Surrogate-model predictions

| Crystal | Functional | Remark | Work of separation W_sep [J m-2] |
|---|---|---|---|
| I41/amd HfSiO4(110) on P21/m V2O5(001) | ML-predicted r²SCAN+rVV10 | - | 0.29 |
| R3c BiAlO₃(11-20)/P4₂/mnm CoF₂(100) interface | ML-predicted r²SCAN+rVV10 | - | 1.87 |
| R-3c Zr3O(0001) on P-3m1 SnSe2(0001) | ML-predicted r²SCAN+rVV10 | this method failed a lab check: work of separation | 3.76 |
| P-3m1 Pr₂O₃(0001)/P4₁2₁2 TeO₂(110) interface | ML-predicted r²SCAN+rVV10 | - | 1.27 |
| P6₃/m Nb₃Se₄(11-20)/F-43m BAs(111)B interface | ML-predicted r²SCAN+rVV10 | this method failed a lab check: work of separation | 0.82 |
| Fddd TiSi2(001) on P63/mmc NiSb(10-11) | ML-predicted r²SCAN+rVV10 | - | 3.25 |
| C2/m Ta₂Te₃(20-1)/Fm-3m ThO₂(111) interface | ML-predicted r²SCAN+rVV10 | this method failed a lab check: work of separation | 0.45 |
| Pm-3m SmRh(100)/Fd-3m PrMg₂(110) interface | ML-predicted r²SCAN+rVV10 | - | 3.22 |
| HfC(110) (rock salt structure)/Sb(0001) interface | ML-predicted r²SCAN+rVV10 | this method has passed no lab check, and failed one on pairs that react | 1.89 |
| Pm-3m BaNbO₃(100)/Pm-3m MgAu(100) interface | ML-predicted r²SCAN+rVV10 | - | 1.37 |
| Pm-3m NdHg(111)/P3₂21 SiO₂(10-10) interface | ML-predicted r²SCAN+rVV10 | this method failed a lab check: work of separation | 2.86 |
| Pm-3m YAg(111)/P-4m2 CdZnTe₂(001) [zincblende (100)] interface | ML-predicted r²SCAN+rVV10 | this method failed a lab check: work of separation | 1.91 |
| Pm-3m ZrRu(111)/P-3m1 Rb₂PtC₂(11-20) interface | ML-predicted r²SCAN+rVV10 | this method failed a lab check: work of separation | 1.41 |
| KCl(001) (rock salt structure)/La(111) interface | ML-predicted r²SCAN+rVV10 | this method failed a lab check: a work of adhesion's change between two substrates | 0.43 |
| R-3 CrCl₃(0001)/F-43m InP(110) interface | ML-predicted r²SCAN+rVV10 | - | 0.22 |
| Pnma PdGe(111)/Im-3m Li(100) interface | ML-predicted r²SCAN+rVV10 | - | 2.2 |